{"formula": "Cu1 O4 Zn3", "sg": "Cm, monoclinic", "xc": "ML-r²SCAN shifted to the HSE06 gap", "energy at which direct absorption first reaches 10 per micrometre [eV]": 2.64}